Surrogate-model predictions

Calculations on F occupying one Si site next to the Mg_Si substitutional defect in zinc-blende SiGe (space group F-43m) (an ordered alloy) with ML-HSE06 (remark: shallow levels aren't counted) yield a transition level above valence band (+1/0) of 0.48 eV.
With estimated HSE06, we obtain for a nearest-neighbor pair of a missing N atom and Re in place of one Si atom in β-Si3N4 (space group P63/m) (remark: shallow levels aren't counted) an energy of the 0/-1 transition above the valence band top of 3.17 eV.
With estimated HSE06, we obtain for a complex of Mn on the Zr site and a H interstitial in monoclinic ZrO2 (space group P21/c) (remark: shallow levels aren't counted) a location of ε(+3/+2) above the valence band edge of 0.38 eV.
With surrogate HSE06, we obtain for the tin vacancy beside zirconium at a tin site in rutile SnO2 (space group P42/mnm) (remark: shallow levels aren't counted) a -1/-3 level, VBM-referenced of 2.31 eV.
Calculations on the nearest-neighbour pair of the C-on-O substitution and Br occupying one O site in m-HfO2 with ML-estimated HSE06 (remark: shallow levels aren't counted) yield a (+5/+3) level measured from the valence band maximum of 2.49 eV.
With estimated HSE06, we obtain for Zn on Y's site next to Zn on Y's site in bixbyite Y2O3 (remark: shallow levels aren't counted) a -1/-2 charge-state transition energy above the VBM of 1.59 eV.
With ML-predicted HSE06, we obtain for a complex of a Cd_Si substitution and Ga on the Si site in diamond cubic Si (remark: shallow levels aren't counted) a thermodynamic charge transition level (0/-1) from the valence band of 0.46 eV.
With estimated HSE06, we obtain for one S atom in place of a host F atom and the Y-on-Ca substitution on neighbouring sites in CaF2 (space group Fm-3m) (remark: shallow levels aren't counted) a transition level above valence band (+2/+1) of 3.18 eV.
Calculations on S on C's site next to interstitial Mn in 4H-SiC with ML-HSE06 (remark: shallow levels aren't counted) yield a thermodynamic charge transition level (+1/0) from the valence band of 2.79 eV.
With surrogate HSE06, we obtain for the Na_Zr-V_Zr complex in HfZrO4 (space group Pc) (an ordered alloy) (remark: shallow levels aren't counted) a -4/-5 level relative to the VBM of 2.2 eV.
With ML-estimated HSE06, we obtain for a nearest-neighbor pair of substitutional Ti on the W sublattice and a Mg atom occupying a W site in bulk 2H-WS2 (remark: shallow levels aren't counted) a transition level above valence band (-2/-3) of 1.29 eV.
Calculations on I on O's site next to In on Al's site in rhombohedral LaAlO3 (space group R-3c) with ML-estimated HSE06 (remark: shallow levels aren't counted) yield a +3/+1 charge-state transition energy above the VBM of 0.67 eV.
Calculations on a nearest-neighbor pair of a V_Ti vacancy and a zinc atom occupying a titanium site in anatase TiO2 with ML-predicted HSE06 (remark: shallow levels aren't counted) yield a (0/-2) level measured from the valence band maximum of 1.41 eV.
Calculations on the Ba-on-Si substitution in the first coordination shell of Sn substituting for Si in α-quartz SiO2 (space group P3221) with ML-estimated HSE06 (remark: shallow levels aren't counted) yield a transition level above valence band (0/-1) of 2.86 eV.
Calculations on a single S atom replacing Ge with one P atom in place of a host Ge atom as its nearest neighbour in diamond-cubic Ge (space group Fd-3m) with surrogate HSE06 (remark: shallow levels aren't counted) yield a thermodynamic +1/-1 level above the valence band of 0.74 eV.
With surrogate HSE06, we obtain for the Ca-on-Ga substitution in the first coordination shell of one As atom in place of a host Ga atom in β-Ga2O3 (remark: shallow levels aren't counted) a +2/+1 level relative to the VBM of 0.24 eV.